We used a machine-learned model to estimate what the named method would give for every value below; these are not calculations or measurements. Some random noise has been added.

With the ML-HSE06 functional, the pair binding strength (energy by which the neutral pair lies below its separate neutral constituents) for the nearest-neighbour pair of In occupying one Al site and one Ti atom in an interstitial position in Al2O3 (R-3c) works out to 1.44 eV.
In the ML-HSE06 description of Ge containing interstitial Cu attached to the vacancy-centred Sn4V cluster, the interstitial trapping energy (energy before capture minus energy after, neutral charge states throughout) is 1.48 eV.
Evaluating the neutral-pair binding energy for the 1NN complex of the Al_i defect with a substitutional Sn atom in germanium with ML-HSE06 gives 0.3 eV.
Property: binding energy of the added interstitial; system: the Na_i defect bound to a monovacancy with two Ge substituted in its first shell in Si (Fd-3m) (remark: all defects neutral); ML-HSE06 value: 2.09 eV.
The predicted interstitial-to-cluster binding energy for an extra O atom between lattice sites added to a vacant site bordered by one B in substitutional positions in Si (Fd-3m) (remark: all defects neutral), using ML-HSE06, is 2.1 eV.
Entry for the 1NN complex of Ag substituting for Ga with an interstitial N atom in In0.5Ga0.5As, with In and Ga in alternate (001) planes (the real alloy is mostly random) (remark: all defects neutral): ML-HSE06 defect-defect binding energy = about 0.9 eV.
The segregation energy (final minus initial energy as the dopant leaves the semiconductor interior for the best interface site) for interstitial Al at the plane of contact between NbPtSi and Ge(001) (remark: an idealized interface), according to ML-r2SCAN, is -3.3 eV.
The interfacial dopant segregation energy that ML-r2SCAN assigns to an extra Fe atom between lattice sites at the plane of contact between Ti5Si3 and Ge(110) (remark: an idealized interface) is about -2.9 eV.
